Properties predicted by machine learning for known or invented materials

[ML-r²SCAN+rVV10, averaged at 300 K] (PH4)Cl·3HF (space group R3): average effective mass of holes = 5.1 m_e
[ML-r²SCAN+U] monoclinic WCoCaO5 (space group P2_1/m, monoclinic): hole effective mass mh* = 7.9 m_e
[ML-r2SCAN meta-GGA] tetragonal SnSc2SrP4O12 (space group I4/m, tetragonal): hole effective mass mh* = 3.03 m_e
[ML-r²SCAN+U] monoclinic Cu5Tl3MnSiO7 (space group Cm, monoclinic): hole effective mass mh* = 5.0 m_e
[ML-r2SCAN meta-GGA] K3WO3F3 (space group R3): hole effective mass mh* = 22.1 m_e
[ML-r²SCAN+rVV10] monoclinic C5H6LiN3O3 (space group P2_1/c, monoclinic): hole effective mass mh* = 8.7 m_e
[ML-r2SCAN meta-GGA] orthorhombic Zr2YLaO7 (space group Imma, orthorhombic): hole effective mass mh* = 1.61 m_e
[ML-r2SCAN meta-GGA] tetragonal CdSiN2 (space group I-42d, tetragonal): hole effective mass mh* = 1.23 m_e
[ML-r2SCAN meta-GGA] tetragonal Na2O (space group P4_2/mbc, tetragonal): hole effective mass mh* = 6.2 m_e
[ML-r2SCAN meta-GGA] LiHoW2O8 (space group P2/c): hole effective mass mh* = 3.5 m_e
[ML-r2SCAN meta-GGA] PrAgF3 (space group C2/c): hole effective mass mh* = 4.0 m_e
[ML-r2SCAN meta-GGA] monoclinic TiYO3F (space group C2/m, monoclinic): hole effective mass mh* = 5.7 m_e
[ML-r²SCAN+rVV10] orthorhombic Ba3Sb4 (space group Fdd2, orthorhombic): hole effective mass mh* = 1.33 m_e
[ML-r²SCAN+rVV10] monoclinic Cu2As4Se3Cl2 (space group P2_1/m, monoclinic): hole effective mass mh* = 1.74 m_e
[ML-r²SCAN+U] tetragonal NbTiMg14O16 (space group P4/mmm, tetragonal): hole effective mass mh* = 9.1 m_e
[ML-r2SCAN meta-GGA] Ba6Y2PtRu3O18 (space group P3m1): hole effective mass mh* = 8.4 m_e
[ML-r²SCAN+U] Ca2MnHfO6 (space group P21/c): hole effective mass mh* = 4.6 m_e
[ML-r2SCAN meta-GGA] rhombohedral Au3Rb4Br (space group R-3m, rhombohedral): hole effective mass mh* = 0.48 m_e
[ML-r²SCAN+U+rVV10] trigonal CoCd2Br6 (space group P-31m, trigonal): hole effective mass mh* = 2.51 m_e
[ML-r²SCAN+rVV10] trigonal ordered KSnSb0.5As0.5 (space group P3m1, trigonal): hole effective mass mh* = 0.34 m_e
[ML-r²SCAN+rVV10] ZnSb2Te4 (space group Fd-3m): hole effective mass mh* = 0.44 m_e
[ML-r2SCAN meta-GGA] trigonal Rh2Fe4O9 (space group P-3c1, trigonal): hole effective mass mh* = 4.9 m_e
[ML-r2SCAN meta-GGA] NaLiSb2S4 (space group C2): hole effective mass mh* = 0.43 m_e
[ML-r²SCAN+rVV10] orthorhombic BeHCl (space group Cmc2_1, orthorhombic): hole effective mass mh* = 1.90 m_e